Estimates, from a fitted model

# ML-estimated energy gap [eV]; ML-estimated Debye temperature θ_D [K]; ML-estimated bulk modulus K [gigapascals]
tetragonal Sc0.995La0.005PO4 (I4_1/amd, #141) 7.1, 718, 172
Tm2RbTe5Ag3 1.3, 164, 35.9
Pd4As2Br3 1.5, 161, 44.2
Ca2PO3Br0.05N0.95 5.5, 513, 95
CsGe0.1Sn1.9Br5 3.1, 125, 13.1
Cs2H6SiO6 (R-3) 6.1, 255, 23.2
tetragonal Cr2Se9Cl6 (I4_1/a, #88) 1.3, 167, 15.0
rhombohedral SnGa2BaS6 (R3, #146) 2.9, 249, 38.0
CsTiP2Se8 1.3, 153, 16.0
Ru0.95Pt0.05Se2 0.8, 386, 153
CuAlS1.9Te0.1 3.3, 365, 93
GaCu0.25Ag0.75AlS3.5 3.0, 303, 59
HgP4 0.8, 249, 47.6
Sn3AsS4Cl 1.7, 206, 26.4
SrCe0.6Yb0.4CuSe3 1.6, 219, 49.7
CsSbSnSe4 1.6, 141, 16.1